Estimates for ideal, clean interfaces

ML-predicted r²SCAN+rVV10 run on CoAl(110) on AlN(11−20) (wurtzite structure) (remark: this method failed its lab check) finished: work of separation W_sep = 2.02 J/m2
ML-predicted r²SCAN+rVV10 run on orthorhombic Ti3B4(001)/hexagonal Ru(10-10) stack finished: work of separation W_sep = 4.77 J/m2
ML-predicted r²SCAN+rVV10 run on Pnma Ni2Si(001) on Fd-3m Bi2Ru2O7(110) finished: work of separation W_sep = 3.26 J/m2
ML-predicted r²SCAN+rVV10 run on Pt(111) in contact with rock salt-type HfC(110) (remark: this method has passed no lab check, and failed one on pairs that react) finished: work of separation W_sep = 5.06 J/m2
ML-predicted r²SCAN+rVV10 run on Sr(001) on B-ended TiB2(0001) (aluminium diboride structure) (remark: this method has passed no lab check, and failed one on pairs that react) finished: work of separation W_sep = 3.01 J/m2
ML-predicted r²SCAN+rVV10 run on cubic SrTl(111)/marcasite-type NiSb2(010) stack finished: work of separation W_sep = 1.74 J/m2
ML-predicted r²SCAN+rVV10 run on I4/mcm Mo2B(001) on Pm-3m Cu3Au(100) finished: work of separation W_sep = 4.51 J/m2
ML-predicted r²SCAN+rVV10 run on orthorhombic VB(111)/orthorhombic CoGe2(110) stack finished: work of separation W_sep = 3.8 J/m2
ML-predicted r²SCAN+rVV10 run on WC-type MoP(10-11)/C49 ZrSi2(001) stack finished: work of separation W_sep = 3.16 J/m2
ML-predicted r²SCAN+rVV10 run on cubic Ag2O(100)/monoclinic YTaO4(11-1) stack finished: work of separation W_sep = 1.22 J/m2
ML-predicted r²SCAN+rVV10 run on CuZn(110) in contact with rutile-type RuO2(101) (remark: this method has passed no lab check, and failed one on pairs that react) finished: work of separation W_sep = 1.97 J/m2
ML-predicted r²SCAN+rVV10 run on monoclinic CoGe(110)/hexagonal PtSn(10-10) stack finished: work of separation W_sep = 1.89 J/m2
ML-predicted r²SCAN+rVV10 run on Fm-3m CaO(100) on P21/c Ag2SiS3(001) finished: work of separation W_sep = 0.68 J/m2
ML-predicted r²SCAN+rVV10 run on hexagonal Ti(0001)/orthorhombic Rb2Se3(010) stack (remark: this method failed a lab check: work of separation) finished: work of separation W_sep = 2.61 J/m2
ML-predicted r²SCAN+rVV10 run on cubic MgTe2(100)/hexagonal CdS(11-20) stack finished: work of separation W_sep = 0.92 J/m2
ML-predicted r²SCAN+rVV10 run on Zn(0001) on HfGeO4(112) (scheelite structure) (remark: this method failed a lab check: a work of adhesion's change between two substrates) finished: work of separation W_sep = 1.08 J/m2